Values estimated by a neural network for real and hypothetical materials:

According to ML-r2SCAN, a neutral missing silicon atom in Ca4SiC3 (P6_3/mmc) (in the silicon-rich limit) has an E_form of 2.19 eV.
At the ML-r2SCAN level, a neutral missing iron atom in Fe2Ga5 (P4/mbm) (in the iron-rich limit) shows an E_form of 0.61 eV.
At the ML-r2SCAN level, a neutral missing germanium atom in Co2Ge (Pnma) (in the germanium-rich limit) shows an E_form of 1.44 eV.
At the ML-r2SCANh level, a neutral O vacancy in Bi2Ti2O7 (C2/m) (O-rich) shows an E_form of 4.26 eV.
According to ML-r2SCAN, a neutral Ti vacancy in Ti2Al5Ge (Cmmm) (Ti-rich) has an E_form of 2.42 eV.
At the ML-r2SCAN level, a neutral missing vanadium atom in PdVGa6 (P4/mmm) (in the vanadium-rich limit) shows an E_form of 1.19 eV.
According to ML-r2SCAN+U, a neutral missing barium atom in BaCoP2O7 (P-1) (in the barium-rich limit) has an E_form of 10.87 eV.
According to ML-r2SCAN+rVV10, a neutral missing silver atom in AgAlTeS (Cc) (in the silver-rich limit) has an E_form of 0.79 eV.